Surrogate-model predictions for possibly hypothetical materials:

- Pt2Al3 [R-3c]: ML-r²SCAN+rVV10 unscreened Drude ħω_p 4.73 eV
- tetragonal Ni2InAlHf2 [P-42m]: ML-r2SCAN unscreened Drude ħω_p 3.04 eV
- orthorhombic RuAg2Zn6Sc5La9 [Immm]: ML-r2SCAN unscreened Drude ħω_p 2.04 eV
- Sr2RhPtN [P4/mmm]: ML-r2SCAN unscreened Drude ħω_p 3.36 eV
- Zr3VN [F-43m]: ML-r2SCAN unscreened Drude ħω_p 1.93 eV
- ScPdAg2 [P4/mmm]: ML-r2SCAN unscreened Drude ħω_p 4.74 eV
- orthorhombic SnCo2La6 [Immm]: ML-r2SCAN unscreened Drude ħω_p 1.94 eV
- tetragonal RhMnGe4 [I4/mcm]: ML-r2SCAN unscreened Drude ħω_p 2.68 eV
- Tm3NiCu2Ga3 [P-62m]: ML-r2SCAN unscreened Drude ħω_p 4.02 eV
- La2Ga3Zr5 [Ibam]: ML-r2SCAN unscreened Drude ħω_p 2.35 eV
- orthorhombic Pt2AgGa9Y12 [Imm2]: ML-r2SCAN unscreened Drude ħω_p 1.99 eV
- tetragonal Bi4Rh [P4_2/m]: ML-r2SCAN unscreened Drude ħω_p 3.57 eV
- tetragonal CuGa5Au4 [P4/mmm]: ML-r2SCAN unscreened Drude ħω_p 7.92 eV
- tetragonal LaAl2Ca5 [I4/mcm]: ML-r2SCAN unscreened Drude ħω_p 1.92 eV
- HfIrIn [P-62m]: ML-r2SCAN unscreened Drude ħω_p 2.17 eV
- cubic AlRhCoHf [F-43m]: ML-r2SCAN unscreened Drude ħω_p 3.54 eV
- Ti2VCu [P4/mmm]: ML-r2SCAN unscreened Drude ħω_p 2.81 eV
- orthorhombic GaPtY [Pnma]: ML-r2SCAN unscreened Drude ħω_p 4.04 eV
- tetragonal Ba2PdIrLa [P4/nmm]: ML-r2SCAN unscreened Drude ħω_p 2.47 eV
- tetragonal CuPd14W [P4/mmm]: ML-r2SCAN unscreened Drude ħω_p 3.79 eV
- tetragonal Au4MgSc5 [P4/mmm]: ML-r2SCAN unscreened Drude ħω_p 4.59 eV
- rhombohedral Fe3InTa2 [R-3m]: ML-r2SCAN unscreened Drude ħω_p 2.36 eV
- monoclinic Ca7Si9Bi2Pd3Rh3 [Cm]: ML-r2SCAN unscreened Drude ħω_p 2.98 eV
- ScPt4In2Al [R-3m]: ML-r2SCAN unscreened Drude ħω_p 5.74 eV
- Mg5Rh6Sb [Immm]: ML-r2SCAN unscreened Drude ħω_p 4.92 eV
- rhombohedral CuYSb2 [R-3m]: ML-r²SCAN+rVV10 unscreened Drude ħω_p 4.99 eV
- Ca6La3Mg4In6Sb11 [P2/m]: ML-r²SCAN+rVV10 unscreened Drude ħω_p 1.79 eV
- tetragonal MoGaTa14 [P4/mmm]: ML-r2SCAN unscreened Drude ħω_p 5.31 eV
- FeRh2Te [R-3m]: ML-r2SCAN unscreened Drude ħω_p 3.66 eV
- rhombohedral PtCa [R-3m]: ML-r²SCAN+rVV10 unscreened Drude ħω_p 4.15 eV
- ScNi2Ga [Fm-3m]: ML-r2SCAN unscreened Drude ħω_p 5.37 eV
- tetragonal Ca2S [P4/nmm]: ML-r²SCAN+rVV10 unscreened Drude ħω_p 2.40 eV